Output of a DFT surrogate

AlGaP12N22 (Pm) / ML-r2SCAN+rVV10 / net magnetic moment μ: 0.00 Bohr magnetons per atom
Al2Rh4MnV (P4/mmm) / ML-r2SCAN meta-GGA / net magnetic moment μ: 0.67 Bohr magnetons per atom